{"compound": "BPSe₄", "space_group": "I222, #23", "system": "Si(B), in the growth that favours it most", "method": "ML-r2SCAN+rVV10 with HSE06 band edges", "remark": "further charges may be stable", "formation energy with the Fermi level at midgap [eV]": 1.05}